Machine-learning estimates, not calculations

| Formula | Symmetry | System | Functional | Result |
|---|---|---|---|---|
| 4H-silicon carbide | - | Be_Si-Sb_C | ML-predicted HSE06 | binding energy of the complex (neutral pair from neutral constituents, isolated defects minus complex) 5.26 eV |
| Si (silicon) | - | Bi_Si-Cu_i | ML-estimated HSE06 | binding energy of the complex (Bi_Si^1+ + Cu_i^1+ ⇌ (Bi_Si-Cu_i)^2+, isolated defects minus complex) -0.39 eV |
| alpha-quartz SiO2 | P3221 | F on O's site next to interstitial C | estimated HSE06 | binding energy of the complex (F_O^0 + C_i^0 ⇌ (F_O-C_i)^0, isolated defects minus complex) 3.51 eV |
| m-hafnium oxide | - | Co_i-N_i | estimated HSE06 | binding energy of the complex (Co_i^2+ + N_i^1- ⇌ (Co_i-N_i)^1+, isolated defects minus complex) 1.23 eV |
| zinc-blende GaAs | F-43m | Ge on Ga's site next to W on Ga's site | ML-estimated HSE06 | binding energy of the complex (Ge_Ga^1+ + W_Ga^1- ⇌ (Ge_Ga-W_Ga)^0, isolated defects minus complex) 0.3 eV |
| wurtzite GaN | P63mc | Fe on Ga's site next to W on Ga's site | surrogate HSE06 | binding energy of the complex (Fe_Ga^0 + W_Ga^3+ ⇌ (Fe_Ga-W_Ga)^3+, isolated defects minus complex) -0.05 eV |
| theta-alumina | - | Hf_Al-Na_i | ML-predicted HSE06 | binding energy of the complex (Hf_Al^1+ + Na_i^1+ ⇌ (Hf_Al-Na_i)^2+, isolated defects minus complex) -0.41 eV |